Compound, Symmetry, System, Functional, Remark, Result
PbScTeBr3, P-4m2, (001) surface, ML-r2SCAN+rVV10, -, ionization energy 5.88 eV
BaDy2Te4, "Pnma, #62", -, ML-HSE, -, low-frequency dielectric constant 15.1
BaCaZnBiP, "P2_1/c, #14", -, ML-r2SCAN+rVV10, -, low-frequency dielectric constant 19.8
Sr3Al2Sn3, "Cmcm, #63", -, ML-r²SCAN, -, predicted bandgap 0.00 eV
Ba6NbIn2Sb2RhO18, P2, -, ML-r²SCAN, without LO-TO splitting, maximum zone-center phonon frequency (no LO-TO splitting) 783 cm-1
amorphous In52Ge7Se41, -, -, ML-r2SCAN+rVV10, a learned potential made the glass, material density 5.94 g/cm^3
CaMgGe2O6, C2/c, Mn on Mg's site, ML-r2SCAN with HSE06 band edges, further charges may be stable, E(+1/0) - E_VBM 2.79 eV
AgV2S4, P3m1, -, ML-r²SCAN, -, ΔHf -0.89 eV atom⁻¹
Ca2GdTaO6, "P2_1/c, #14", -, ML-HSE, without LO-TO splitting, maximum zone-center phonon frequency (no LO-TO splitting) 801 cm-1
Ca3HfTaFe6As8, "P2/m, #10", -, ML-r²SCAN, -, rigidity modulus 40.5 GPa
In0.875Ga0.125As/Hg0.6875Mg0.3125S on GaSb(001), -, -, ML-HSE06 with spin–orbit coupling, this method failed a lab check, Ev(In0.875Ga0.125As) - Ev(Hg0.6875Mg0.3125S) 0.75 eV
Sc4P3S, Pm-3m, -, ML-r²SCAN, -, plasma frequency ωp 4.00 eV